formula; symmetry; method; remark; result
GdBO; P4/nmm, no. 129; ML-DFT-r2SCAN; -; density of states at the Fermi energy including spin-orbit interaction 0.210 per eV per atom
Li2Ni12PtAu; Fm-3m; ML-DFT-r2SCAN; -; magnetic energy difference ΔE = E_other − EFM (lowest-energy other order) 29 meV per magnetic atom
amorphous ZrO2–P2O5–Y2O3 (76.5 mol% ZrO2, 15.4 mol% P2O5, 8 mol% Y2O3); -; ML-r²SCAN+rVV10; a learned potential made the glass; average coordination number of the cations 5.86
Ga2PbI6; R3, no. 146; ML-r²SCAN+rVV10; -; mn* parallel to the (001) plane 1.01 m_e